Surrogate-model predictions for real and hypothetical materials (not calculations).

Task: estimate the ML-HSE06 with spin–orbit coupling result for an InP<sub>0.25</sub>As<sub>0.75</sub>/Ge<sub>0.78125</sub>Si<sub>0.21875</sub> heterostructure on InP(001) (remark: this method failed a lab check).
Answer: valence band lineup (InAs<sub>0.75</sub>P<sub>0.25</sub> measured from Si<sub>0.21875</sub>Ge<sub>0.78125</sub>) -0.47 eV

Q: What does ML-HSE06 with spin–orbit coupling give for an InSb<sub>0.1875</sub>As<sub>0.8125</sub>/Al<sub>0.125</sub>In<sub>0.875</sub>As heterostructure on ZnTe(001) (remark: this method failed a lab check)?
A: The valence band lineup (InAs<sub>0.8125</sub>Sb<sub>0.1875</sub> measured from In<sub>0.875</sub>Al<sub>0.125</sub>As) is 0.30 eV.

Q: What does ML-HSE06 with spin–orbit coupling give for AlAs0.75Sb0.25/In0.875Al0.125As0.375P0.625 on InP(110) (remark: this method failed a lab check)?
A: The valence band lineup (AlAs<sub>0.75</sub>Sb<sub>0.25</sub> measured from In<sub>0.875</sub>Al<sub>0.125</sub>As<sub>0.375</sub>P<sub>0.625</sub>) is 0.15 eV.

Task: estimate the ML-HSE06 with spin–orbit coupling result for an Al<sub>0.3125</sub>In<sub>0.6875</sub>P/InAs heterostructure on GaSb(110) (remark: this method failed a lab check).
Answer: valence band lineup (In<sub>0.6875</sub>Al<sub>0.3125</sub>P measured from InAs) -0.28 eV

Task: estimate the ML-HSE06 with spin–orbit coupling result for an AlSb/In<sub>0.1875</sub>Al<sub>0.8125</sub>As<sub>0.5</sub>Sb<sub>0.5</sub> heterostructure on InAs(001) (remark: this method failed a lab check).
Answer: valence band lineup (AlSb measured from In<sub>0.1875</sub>Al<sub>0.8125</sub>As<sub>0.5</sub>Sb<sub>0.5</sub>) 0.19 eV

Q: What does ML-HSE06 with spin–orbit coupling give for CdTe/CdS0.1875Se0.125Te0.6875 on CdSe0.25Te0.75(110) (remark: this method failed a lab check)?
A: The valence band lineup (CdTe measured from CdS<sub>0.1875</sub>Se<sub>0.125</sub>Te<sub>0.6875</sub>) is 0.21 eV.

Task: estimate the ML-HSE06 with spin–orbit coupling result for an InAs/In<sub>0.75</sub>Al<sub>0.25</sub>As<sub>0.5</sub>P<sub>0.5</sub> heterostructure on GaAs<sub>0.5625</sub>Sb<sub>0.4375</sub>(001) (remark: this method failed a lab check).
Answer: valence band lineup (InAs measured from In<sub>0.75</sub>Al<sub>0.25</sub>As<sub>0.5</sub>P<sub>0.5</sub>) 0.48 eV

Q: What does ML-HSE06 with spin–orbit coupling give for a Ga<sub>0.6875</sub>In<sub>0.3125</sub>As/In<sub>0.3125</sub>Ga<sub>0.6875</sub>As<sub>0.125</sub>P<sub>0.875</sub> heterostructure on GaAs(001) (remark: this method failed a lab check)?
A: The valence band lineup (In<sub>0.3125</sub>Ga<sub>0.6875</sub>As measured from In<sub>0.3125</sub>Ga<sub>0.6875</sub>As<sub>0.125</sub>P<sub>0.875</sub>) is 0.48 eV.

Q: What does ML-HSE06 with spin–orbit coupling give for Si0.59375Ge0.375Sn0.03125/Si0.71875Ge0.28125 on Si0.25Ge0.75(001) (remark: this method failed a lab check)?
A: The valence band lineup (Si<sub>0.59375</sub>Ge<sub>0.375</sub>Sn<sub>0.03125</sub> measured from Si<sub>0.71875</sub>Ge<sub>0.28125</sub>) is 0.07 eV.

Q: What does ML-HSE06 with spin–orbit coupling give for an In<sub>0.5625</sub>Al<sub>0.4375</sub>As<sub>0.4375</sub>P<sub>0.5625</sub>/Al<sub>0.5</sub>In<sub>0.5</sub>P heterostructure on GaAs(001) (remark: this method failed a lab check)?
A: The valence band lineup (In<sub>0.5625</sub>Al<sub>0.4375</sub>As<sub>0.4375</sub>P<sub>0.5625</sub> measured from In<sub>0.5</sub>Al<sub>0.5</sub>P) is 0.39 eV.

Task: estimate the ML-HSE06 with spin–orbit coupling result for a CdTe/AlSb heterostructure on MgS<sub>0.25</sub>Te<sub>0.75</sub>(001) (remark: this method failed a lab check).
Answer: valence band lineup (CdTe measured from AlSb) -0.26 eV

Q: What does ML-HSE06 with spin–orbit coupling give for a Zn<sub>0.6875</sub>Cd<sub>0.3125</sub>S<sub>0.8125</sub>Se<sub>0.1875</sub>/Ge<sub>0.875</sub>Si<sub>0.125</sub> heterostructure on Si<sub>0.03125</sub>Ge<sub>0.96875</sub>(001) (remark: this method failed a lab check)?
A: The valence band lineup (Zn<sub>0.6875</sub>Cd<sub>0.3125</sub>S<sub>0.8125</sub>Se<sub>0.1875</sub> measured from Si<sub>0.125</sub>Ge<sub>0.875</sub>) is -1.74 eV.